These calculated values have been blurred a little, so none is exact.

Using approximate HSE06, we find that the migration energy (E_m) for three-dimensional transport for Li_i diffusion in zinc-blende indium phosphide (1+ charge state) is about 0.07 eV.
Within approximate HSE06, the migration energy barrier E_m parallel to the (0 0 1) plane for Ti_i diffusion in rhombohedral yttrium oxyfluoride (4+ charge state) (remark: r2SCAN's barrier changed by +0.55 eV from the smaller supercell to the larger, so it may not be converged in the cell's size; In r2SCAN a form with the displaced host atom further from the guest, or the host further rearranged, lies up to 0.8 eV below the lowest compact form; In r2SCAN the search met a form with two or more host atoms on other elements' sites, 3.5 eV under the path's top; The r2SCAN search in 96 sites also met a path whose top is at only about 2.0 eV) comes to about 2.31 eV.
In this work, the migration energy (E_m) for three-dimensional transport for N_i diffusion in zinc-blende ZnSe (1+ charge state, unpaired electrons: 2) (remark: If the spin changes on the way, to 0 unpaired electrons, the barrier in r2SCAN could be as low as 0.99 eV; If the spin changes on the way, to 0 unpaired electrons, the barrier in HSE06 could be as low as 1.06 eV; In r2SCAN, in the smaller cell, this record's own spin lies at only 0.99 eV at the highest saddle of the path with 0 unpaired electrons) at the approximate HSE06 level is about 1.44 eV.
Q: What is the approximate r2SCAN [0 0 1] migration barrier for He migration by the interstitial mechanism in HfO2 (Pca21, polar orthorhombic, charge 0)? A: about 1.06 eV.
When Co_i diffusion in zinc-blende boron arsenide (1+ charge state, unpaired electrons: 2) is treated with approximate r2SCAN, the migration energy (E_m) for three-dimensional transport is 1.32 eV.
Within approximate HSE06, the migration energy (E_m) for three-dimensional transport for diffusion of the As_N-Va_N complex in wurtzite gallium nitride (1+ charge state) comes to about 4.80 eV.
The approximate HSE06 number for the [0 1 0] migration barrier of Cr migration by the interstitial mechanism in Al2O3 (C2/m, θ-phase, charge +3, unpaired electrons: 3) (remark: r2SCAN's barrier changed by +0.47 eV from the smaller supercell to the larger, so it may not be converged in the cell's size; In r2SCAN a form with the displaced host atom further from the guest, or the host further rearranged, lies up to 0.2 eV below the lowest compact form) is 1.48 eV.
For diffusion of the Cl_O-Va_O complex in corundum alumina (1+ charge state) (remark: At the highest saddle the closed shell isn't the lowest electronic state), the approximate r2SCAN migration energy barrier E_m parallel to the (0 0 1) plane is 5.02 eV.
With the approximate r2SCAN functional, the migration energy barrier E_m parallel to the (0 0 1) plane for Ni migration by the interstitial mechanism in SiC (P63mc, 4H, charge 0) works out to 1.9 eV.
Applied to Pd_i diffusion in ordered ferroelectric HZO (2+ charge state), approximate r2SCAN gives the [1 0 0] migration barrier as 1.9 eV.
In the approximate HSE06 description of H_i diffusion in 3C-silicon carbide (1+ charge state), the migration energy (E_m) for three-dimensional transport is 0.5 eV.
For Ni_i diffusion in wurtzite beryllium oxide (2+ charge state, unpaired electrons: 2), the migration energy barrier E_m parallel to the (0 0 1) plane expected from approximate HSE06 is 1.14 eV.
Based on approximate HSE06, the migration energy (E_m) for three-dimensional transport for Hf_i diffusion in zinc-blende cadmium telluride (4+ charge state) is estimated at about 2.22 eV.
